Properties predicted by machine learning:

We ran ML-r2SCAN on the Co-Ir-In compound Co4IrIn4 (space group #12) and found that its magnetic energy difference ΔE = E_other − EFM (lowest-energy other order) is -4 meV per magnetic atom.

We ran ML-r2SCAN on PFe3N4 (space group #82) and found that its magnetic energy difference ΔE = E_other − EFM (lowest-energy other order) is -233 meV per magnetic atom.

We ran ML-r2SCAN on potassium thallium chromium sulfide (K7TlCr8S16) (space group #2) and found that its magnetic energy difference ΔE = E_other − EFM (lowest-energy other order) is -13 meV per magnetic atom.

When Bi2Cu3Zn3Rb2K2F22 (space group #8) is calculated with ML-HSE06, the magnetic energy difference ΔE = E_other − EFM (lowest-energy other order) is -1 meV per magnetic atom.

When nickel chromium selenide (Ni3CrSe6) (space group #146) is calculated with ML-r2SCAN, the magnetic energy difference ΔE = E_other − EFM (lowest-energy other order) is -9 meV per magnetic atom.

When manganese silicide (Mn13Si2) (space group #65) is calculated with ML-r2SCAN, the magnetic energy difference ΔE = E_other − EFM (lowest-energy other order) is -157 meV per magnetic atom.

We ran ML-r2SCAN on NaCu6O8 (space group Fm-3m) and found that its magnetic energy difference ΔE = E_other − EFM (lowest-energy other order) is -6 meV per magnetic atom.

When Mo2Ni3Rh3 (space group Pmmm) is calculated with ML-r2SCAN, the magnetic energy difference ΔE = E_other − EFM (lowest-energy other order) is 4 meV per magnetic atom.